Estimated by a model fitted to DFT

We ran ML-r2SCAN+rVV10 on CaF2 (111) (Fm-3m) covered by YZn (111) (Pm-3m) (remark: this method failed a lab check: work of separation) and found that its separation work is 0.75 J m-2.
When RbSmSe2 (10-14) (R-3m) covered by RbNdSe2 (10-14) (R-3m) is calculated with ML-r2SCAN+rVV10, the separation work is 0.87 J m-2.
We ran ML-r2SCAN+rVV10 on LaPd3 (110) (Pm-3m) covered by FePt (001) (P4/mmm) and found that its separation work is 3.41 J m-2.
When Ti6O (0001) (P-31c) covered by CoPt (001) (P4/mmm) is calculated with ML-r2SCAN+rVV10, the separation work is 6 J m-2.
When Nb3Pt (111) (Pm-3n) covered by DyH2 (111) (Fm-3m) is calculated with ML-r2SCAN+rVV10, the separation work is 2.84 J m-2.
We ran ML-r2SCAN+rVV10 on ZrS (001) (P4/nmm) covered by Co2Si (100) (Pnma) and found that its separation work is 2.96 J m-2.
We ran ML-r2SCAN+rVV10 on SrO (100) (Fm-3m) covered by LiCoO2 (10-14) (R-3m) and found that its separation work is 0.87 J m-2.
We ran ML-r2SCAN+rVV10 on Bi2Se3 (0001) (R-3m) covered by TiAlN2 (001) (P4/mmm) [rock salt (100)] (remark: this method failed a lab check: work of separation) and found that its separation work is 0.96 J m-2.